formula, space group, case, theory, E_vac − E_VBM [eV]
monoclinic PbGeS2, No. 11, (100) surface plane, ML-r2SCAN+rVV10, 4.71
rhombohedral Ta2Mo2O11, No. 166, (0001) surface plane, ML-r2SCAN+rVV10, 9.10
orthorhombic MgTlFeO4, No. 62, (110) surface plane, ML-r2SCAN+rVV10, 5.67
trigonal BaCu2Se2, No. 164, (10-10) surface plane, ML-DFT-r2SCAN, 3.06
monoclinic KTlGa2Se3, No. 12, (20-1) surface plane, ML-r2SCAN+rVV10, 4.20
rhombohedral CsLi6NbO6, No. 166, (02-21) surface plane, ML-DFT-r2SCAN, 3.80
monoclinic Ba3Sn2P4, No. 15, (110) surface plane, ML-r2SCAN+rVV10, 3.53
monoclinic RuPS3, No. 12, (10-1) surface plane, ML-DFT-r2SCAN, 5.46